Estimates, from a fitted model

Table. ML-estimated dielectric constant.
EuTiNbO6 = 33.8
strontium iridium fluoride (Sr₃IrF₁₀) = 7.2
BaZr(AsO₄)₂ = 13.0
zinc nickel oxide (Zn₀.₀₆Ni₀.₉₄O) = 12.0
ytterbium rhodium oxide (YbRhO₃) = 16.4
calcium strontium manganese oxide (Ca₀.₈₉Sr₀.₁₁MnO₃) = 38.8
aluminum chromium copper selenide (Al₃Cr₇Cu₃Se₁₄) = 12.7
NaBiMoWO₈ = 25.8